* orthorhombic K2 O22 U7 (space group Pbam), at 300 kelvin: ML-r2SCAN+U isotopically pure lattice thermal conductivity 1.4 W/(m K)
* Na2MnCr2O6 (space group P1), at 300 K: ML-r2SCAN+U isotopically pure lattice thermal conductivity 13 W/(m K)